formula & method & remark & density (d) [g/cc] \\
\hline
amorphous Y17Ag7S56Te20 & ML-r2SCAN+rVV10 & a learned potential made the glass & 4.41 \\
Si33Ge37S30 glass & ML-r2SCAN+rVV10 & a learned potential made the glass & 3.38 \\
glassy Co49B19Fe22Ni10 & ML-r²SCAN & a learned potential made the glass & 8.11 \\
Si0.86La0.14O1.026N0.603 glass & ML-r2SCAN+rVV10 & a learned potential made the glass & 3.30 \\
amorphous Mn90Ti10 oxynitride with 28% N & ML-r2SCAN+rVV10 & a learned potential made the glass & 4.33 \\
amorphous Si45Al29Mg26 oxide & ML-r2SCAN+rVV10 & a learned potential made the glass & 2.71 \\
55.7La2O3-36.1TiO2-8.2Y2O3 glass (mol%) & ML-r2SCAN+rVV10 & a learned potential made the glass & 5.75 \\
amorphous W63Ta24Ba9Y4 oxide & ML-r2SCAN+rVV10 & a learned potential made the glass & 5.89 \\
La20Sb15As17Se48 glass & ML-r2SCAN+rVV10 & a learned potential made the glass & 5.47 \\
amorphous Hf75Si13Ir12 oxide & ML-r2SCAN+rVV10 & a learned potential made the glass & 8.44 \\
Sb19As18Se63 glass & ML-r2SCAN+rVV10 & a learned potential made the glass & 4.82 \\
Sb30Ge9Se51S10 glass & ML-r2SCAN+rVV10 & a learned potential made the glass & 4.76 \\
72.9Al2O3-14Y2O3-13.1HfO2 glass (mol%) & ML-r2SCAN+rVV10 & a learned potential made the glass & 4.08 \\
B0.51Si0.49O0.698N0.698 glass & ML-r2SCAN+rVV10 & a learned potential made the glass & 2.29 \\
amorphous Si42Zr30Y28 oxide & ML-r2SCAN+rVV10 & a learned potential made the glass & 4.14 \\
Ge40S34Te26 glass & ML-r2SCAN+rVV10 & a learned potential made the glass & 4.23 \\
glassy Co81P13Si6 & ML-r²SCAN & a learned potential made the glass & 8.14 \\
78.6Ga2O3-21.4HfO2 glass (mol%) & ML-r2SCAN+rVV10 & a learned potential made the glass & 5.86 \\
44ZnO-36.9GeO2-11.3Al2O3-7.7In2O3 glass (mol%) & ML-r2SCAN+rVV10 & a learned potential made the glass & 4.91 \\
amorphous W46Zr32Al22 oxide & ML-r2SCAN+rVV10 & a learned potential made the glass & 5.27 \\
46TeO2-37SnO2-17GeO2 glass (mol%) & ML-r2SCAN+rVV10 & a learned potential made the glass & 5.59 \\
Ge26Al9S41Te24 glass & ML-r2SCAN+rVV10 & a learned potential made the glass & 3.86 \\
Ge26Sn10Te47Se17 glass & ML-r2SCAN+rVV10 & a learned potential made the glass & 5.37 \\
40SiO2-40ZrO2-20GeO2 glass (mol%) & ML-r2SCAN+rVV10 & a learned potential made the glass & 3.76 \\
Si0.65Y0.35O0.875N0.633 glass & ML-r2SCAN+rVV10 & a learned potential made the glass & 3.75 \\
amorphous Ga56Zn44 oxide & ML-r2SCAN+rVV10 & a learned potential made the glass & 5.29 \\
Ge0.61Al0.39O0.902N0.602 glass & ML-r2SCAN+rVV10 & a learned potential made the glass & 4.15 \\
77Ta2O5-23SrO glass (mol%) & ML-r2SCAN+rVV10 & a learned potential made the glass & 7.28 \\
amorphous Al61Sb28Hf11 oxynitride with 18% N & ML-r2SCAN+rVV10 & a learned potential made the glass & 5.10 \\
44SiO2-41ZnO-15TiO2 glass (mol%) & ML-r2SCAN+rVV10 & a learned potential made the glass & 3.58 \\
54.8TiO2-26.2SiO2-10.7Al2O3-8.3Nb2O5 glass (mol%) & ML-r2SCAN+rVV10 & a learned potential made the glass & 3.47 \\
glassy Ca71Mg27Y2 & ML-r²SCAN & a learned potential made the glass & 2.05 \\